tetragonal Pt₃Ti₂Mg (P4/mmm), (001) facet | ML-DFT-r2SCAN | electron work function 3.26 eV
hexagonal ReIr₃Zr₂ (P6₃/mmc), (101̄2) facet | ML-DFT-r2SCAN | electron work function 3.96 eV
AcNiBi2 (P4/nmm), (101) surface | ML-DFT-r2SCAN | electron work function 4.14 eV
hexagonal Zn₆Nb₂La (P6/mmm), (112̄6) facet | ML-DFT-r2SCAN | electron work function 3.73 eV
tetragonal Sn₄Ba₉ (I4/m), (001) facet | ML-DFT-r2SCAN | electron work function 2.44 eV
monoclinic Fe₄GeAs₃ (Pm), (001) facet | ML-DFT-r2SCAN | electron work function 4.80 eV
orthorhombic RhLiB₄ (Pmma), (111) facet | ML-DFT-r2SCAN | electron work function 4.27 eV
trigonal Zn₂SiTe₄ (P3̄m1), (112̄0) facet | ML-r2SCAN+rVV10 | electron work function 5.06 eV
orthorhombic WRa₂N₃ (Imm2), (010) facet | ML-DFT-r2SCAN | electron work function 2.05 eV
Fe4Ru5 (I4/mmm), (109) surface | ML-DFT-r2SCAN | electron work function 4.82 eV
Cr2PtN (P21/m), (011) surface | ML-DFT-r2SCAN | electron work function 4.36 eV
Y9Hf10N20 (P-3m1), (11-20) surface | ML-DFT-r2SCAN | electron work function 2.60 eV